Estimated by a model fitted to DFT

diamond (C), (Si_{C}–Mn_{i}) defect complex by ML-estimated HSE06 hybrid DFT -> binding energy (E_F at the VBM, positive = bound) 0.4 eV
monoclinic ZrO2 [P21/c], As on O's site next to La on Zr's site by estimated HSE06 hybrid DFT -> binding energy (neutral defects, positive = bound) 2.48 eV
ZrSiO4 [I41/amd], Nb on Zr's site next to interstitial Ni by ML-estimated HSE06 hybrid DFT -> binding energy ((Nb_{Zr}–Ni_{i})^{0} from Nb_{Zr}^{0} + Ni_{i}^{0}, positive = bound) 0.47 eV
Si, (Al_{Si}–N_{i}) defect complex by estimated HSE06 hybrid DFT -> binding energy ((Al_{Si}–N_{i})^{0} from Al_{Si}^{-} + N_{i}^{+}, positive = bound) 1.15 eV
monoclinic ZnGaInO4 [P2/m], (Be_{In}–Y_{Ga}) defect complex, chemically ordered alloy by estimated HSE06 hybrid DFT -> binding energy (E_F at the CBM, positive = bound) 0.37 eV
m-HfO2, (Sn_{Hf}–Co_{i}) defect complex by estimated HSE06 hybrid DFT -> binding energy ((Sn_{Hf}–Co_{i})^{3-} from Sn_{Hf}^{2-} + Co_{i}^{-}, positive = bound) 0.2 eV
alpha-Al2O3, (Cl_{O}–Ge_{Al}) defect complex by ML-estimated HSE06 hybrid DFT -> binding energy ((Cl_{O}–Ge_{Al})^{0} from Cl_{O}^{+} + Ge_{Al}^{-}, positive = bound) 1.02 eV
bixbyite In2O3 [Ia-3], (Nb_{In}–Va_{In}) defect complex by ML-estimated HSE06 hybrid DFT -> binding energy (E_F at the CBM, positive = bound) 2.88 eV
rutile TiO2 [P42/mnm], Re on Ti's site next to interstitial Fe by estimated HSE06 hybrid DFT -> binding energy (Fermi level at the host's own trapped hole's level, positive = bound) -0.47 eV
GaN, (S_{N}–Be_{i}) defect complex by ML-HSE06 hybrid DFT -> binding energy ((S_{N}–Be_{i})^{+} from S_{N}^{+} + Be_{i}^{2+} + 2 e⁻, positive = bound) -0.38 eV
2H-MoS2, (Cl_{S}–Cr_{i}) defect complex by estimated HSE06 hybrid DFT -> binding energy ((Cl_{S}–Cr_{i})^{0} from Cl_{S}^{0} + Cr_{i}^{0}, positive = bound) 0.53 eV
4H-SiC, (Pd_{Si}–Sc_{Si}) defect complex by ML-predicted HSE06 hybrid DFT -> binding energy (E_F at the CBM, positive = bound) -0.78 eV